Surrogate-model predictions

Within ML-predicted HSE06, Nb on Hf's site next to a vacancy of O in HfO2 (Pca21) (remark: shallow levels aren't counted) is found to have a transition level ε(3-/2-) measured from the VBM of 5.32 eV.

Ag on Si's site next to B on C's site in 3C-SiC (F-43m) was studied in estimated HSE06, where its E_b for Ag(Si)^{1+} + B(C)^{1+} -> (Ag(Si)–B(C))^{2+} (energy cost of separating the pair) equals 1.64 eV.

Within estimated HSE06, Br incorporated on the O sublattice neighboring the O self-interstitial (Br(O)–O(i)) in alpha-Al2O3 (R-3c, no. 167) (remark: shallow levels aren't counted) is found to have a transition level ε(1+/2+) measured from the VBM of 0.87 eV.

C incorporated on the Ti sublattice neighboring In incorporated on the Ti sublattice (C(Ti)–In(Ti)) in rutile (TiO2) was studied in ML-HSE06, where its E_b for C(Ti)^{1+} + In(Ti)^{1-} -> (C(Ti)–In(Ti))^{0} (energy cost of separating the pair) equals 0.4 eV.

Within surrogate HSE06, Nb incorporated on the Ga sublattice neighboring interstitial Be (Nb(Ga)–Be(i)) in wurtzite GaN (remark: shallow levels aren't counted) is found to have a transition level ε(0/1+) measured down from the CBM of 0 eV.

Li incorporated on the Zr sublattice neighboring Sr incorporated on the Zr sublattice (Li(Zr)–Sr(Zr)) in monoclinic ZrO2 was studied in estimated HSE06, where its E_b for Fermi level at the conduction band minimum (energy cost of separating the pair) equals -0.73 eV.

Li incorporated on the Hf sublattice neighboring Zn incorporated on the Hf sublattice (Li(Hf)–Zn(Hf)) in ordered Hf0.5Zr0.5O2 (Pc, no. 7) (an ordered alloy) was studied in surrogate HSE06, where its E_b for Li(Hf)^{3-} + Zn(Hf)^{2-} -> (Li(Hf)–Zn(Hf))^{5-} (energy cost of separating the pair) equals -0.64 eV.

Within ML-estimated HSE06, Al incorporated on the Ga sublattice neighboring an O antisite on the In site (Al(Ga)–O(In)) in InGaZnO4 (P2/m, no. 10) (an ordered alloy) is found to have an E_b for Fermi level in the middle of the gap (energy cost of separating the pair) of 0.12 eV.

Within estimated HSE06, Ba migration by the interstitial mechanism in SiO2 (P3221) (α-quartz, charge +2) is found to have a migration barrier of 0.45 eV.

A vacancy of S next to interstitial Li in 2H-WS2 (P63/mmc) was studied in ML-predicted HSE06, where its E_b for neutral pair from neutral constituents (energy cost of separating the pair) equals 1.32 eV.

Cl on O's site next to interstitial Fe in β-Ga2O3 (C2/m) was studied in estimated HSE06, where its E_b for Cl(O)^{1+} + Fe(i)^{1+} -> (Cl(O)–Fe(i))^{2+} (energy cost of separating the pair) equals -0.53 eV.

Within ML-predicted HSE06, P incorporated on the N sublattice neighboring Sc incorporated on the B sublattice (P(N)–Sc(B)) in c-BN is found to have an E_b for P(N)^{1+} + Sc(B)^{0} -> (P(N)–Sc(B))^{1+} (energy cost of separating the pair) of 0.05 eV.